Calculated results with some random noise added

crystal; space group; system; theory; remark; result
monoclinic HfO2; -; (Ca(Hf) + La(Hf)) complex; approximate hybrid DFT (HSE06); "the host may rearrange around Ca_Hf–La_Hf(-1); the host may rearrange around Ca_Hf(0)"; binding energy (positive if they attract) (Ca_Hf(0) + La_Hf(-1) → Ca_Hf–La_Hf(-1)) 0.65 eV
Si; -; (Pt(Si) + Zn(Si)) complex; approximate hybrid DFT (HSE06); -; binding energy (positive if they attract) (between neutral defects) 2.14 eV
quartz (SiO2); P3221; (C(Si) + S(O)) complex; approximate hybrid DFT (HSE06); C_Si–S_O can rearrange into a lower defect; binding energy (positive if they attract) (C_Si(0) + S_O(0) + e⁻ → C_Si–S_O(-1)) 1.87 eV
HfZrO4; Pc; Ga on Hf's site next to Si on Hf's site, an ordered alloy; approximate hybrid DFT (HSE06); -; binding energy (positive if they attract) (Ga_Hf(-1) + Si_Hf(0) → Ga_Hf–Si_Hf(-1)) 0.56 eV
AlN; -; (Be(Al) + Si(Al)) complex; approximate hybrid DFT (HSE06); -; binding energy (positive if they attract) (between neutral defects) 4.98 eV
α-Al2O3; R-3c; (La(Al) + Ti(Al)) complex; approximate hybrid DFT (HSE06); -; binding energy (positive if they attract) (La_Al(0) + Ti_Al(0) → La_Al–Ti_Al(0)) 0.11 eV
hafnon (HfSiO4); -; (Si(Hf) + Si(Hf)) complex; approximate hybrid DFT (HSE06); -; binding energy (positive if they attract) (Si_Hf(0) + Si_Hf(+1) → Si_Hf–Si_Hf(+1)) 1.55 eV
GaN; -; (Ge(Ga) + Sn(Ga)) complex; approximate hybrid DFT (HSE06); -; binding energy (positive if they attract) (between neutral defects) -0.22 eV
2H-MoS2; P63/mmc; (P(S) + V(S)) complex; approximate hybrid DFT (HSE06); P_S–v_S(-2) has its parts in two layers; binding energy (positive if they attract) (P_S(-1) + v_S(-1) → P_S–v_S(-2)) 0.37 eV
beta-Ga2O3; C2/m; (Ca(Ga) + Ga(i)) complex; approximate hybrid DFT (HSE06); -; binding energy (positive if they attract) (Fermi level at the host's own trapped hole's level) 0.68 eV
GaAs; -; (In(Ga) + V(As)) complex; approximate hybrid DFT (HSE06); v_As can rearrange into a lower defect; binding energy (positive if they attract) (In_Ga(0) + v_As(-1) → In_Ga–v_As(-1)) 0.74 eV
4H-SiC; P63mc; (Be(Si) + O(C)) complex; approximate hybrid DFT (HSE06); -; binding energy (positive if they attract) (between neutral defects) 6.53 eV
rhombohedral AlLaO3; R-3c; (Ca(La) + F(O)) complex; approximate hybrid DFT (HSE06); -; binding energy (positive if they attract) (Ca_La(-1) + F_O(+1) → Ca_La–F_O(0)) 0.33 eV